Machine-learning estimates, not calculations

{"compound": "cubic NbC (100) covered by hexagonal PdTe (10-10)", "method": "ML-r2SCAN+rVV10", "interfacial work of separation [J/m2]": 0.87}
{"compound": "P63/mmc Os(0001) on Im-3m Ta(100)", "method": "ML-r2SCAN+rVV10", "interfacial work of separation [J/m2]": 5.48}
{"compound": "P63/mmc PtSn(10-10) on Fd-3m Si(111)", "method": "ML-r2SCAN+rVV10", "remark": "this method failed a lab check: work of separation", "interfacial work of separation [J/m2]": 2.06}
{"compound": "cubic YH2 (110) covered by monoclinic TaSe3 (10-2)", "method": "ML-r2SCAN+rVV10", "interfacial work of separation [J/m2]": 1.83}
{"compound": "cubic BAs (110) covered by orthorhombic V6Si5 (110)", "method": "ML-r2SCAN+rVV10", "remark": "this method failed a lab check: work of separation", "interfacial work of separation [J/m2]": 2.25}
{"compound": "cubic Mo3Ga (110) covered by tetragonal MoO2 (100)", "method": "ML-r2SCAN+rVV10", "interfacial work of separation [J/m2]": 2.99}
{"compound": "cubic HgF2 (111) covered by tetragonal Co2B (101)", "method": "ML-r2SCAN+rVV10", "remark": "this method failed a lab check: work of separation", "interfacial work of separation [J/m2]": 2}
{"compound": "orthorhombic RbO (011) covered by tetragonal Mo3B2 (110)", "method": "ML-r2SCAN+rVV10", "remark": "this method failed a lab check: work of separation", "interfacial work of separation [J/m2]": 0.73}
{"compound": "interface between Na (110) and HfGeO4 (001)", "method": "ML-r2SCAN+rVV10", "remark": "this method failed a lab check: a work of adhesion's change between two substrates", "interfacial work of separation [J/m2]": 1.62}
{"compound": "orthorhombic Ni2Si (001) covered by hexagonal Pm (0001)", "method": "ML-r2SCAN+rVV10", "interfacial work of separation [J/m2]": 3.59}
{"compound": "orthorhombic BaAg2 (011) covered by H-phase Ti2AlN (0001)", "method": "ML-r2SCAN+rVV10", "interfacial work of separation [J/m2]": 2.23}
{"compound": "cubic Ge (111) covered by tetragonal Th2N2Te (101)", "method": "ML-r2SCAN+rVV10", "interfacial work of separation [J/m2]": 1.19}